A fitted model's guesses for known or invented materials.

| crystal | symmetry | functional | result |
|---|---|---|---|
| KIn5S6 | P21/m | ML-r2SCAN+rVV10 | mean lattice thermal conductivity with one isotope of each element at 300 K by the Boltzmann equation in r2SCAN 1.0 W/(m K) |
| Hf2CrNi | Cmc21 | ML-DFT-r2SCAN | bulk modulus 125 GPa |